Machine-learning estimates for possibly hypothetical materials (not calculations):

Compound, Symmetry, Functional, Remark, Result
K₂MnH₉, "P-62m, #189", ML-r2SCAN, -, electron effective mass 3.8 m_e
Fm-3m Al(111)/I4/mcm TlInSe₂(100), -, ML-r2SCAN+rVV10 with HSE06 band edges, this method failed a lab check, electron barrier -0.08 eV